# A fitted model's guesses (not calculations)

[ML-r2SCAN] Li2MnSiO4(O2) in P2_1/m: bulk modulus = 114 GPa